# Approximate values from a learned model for materials that may not exist

| formula | space group | case | functional | E$_{vac}$ − E$_{VBM}$ [eV] |
|---|---|---|---|---|
| KNOF$_5$ | P$\bar{1}$, triclinic | (001)-oriented surface | ML-r2SCAN+rVV10 | 8.14 |
| MgMnS$_2$ | I$\bar{4}$2d, tetragonal | (110)-oriented surface | ML-r2SCAN meta-GGA | 6.13 |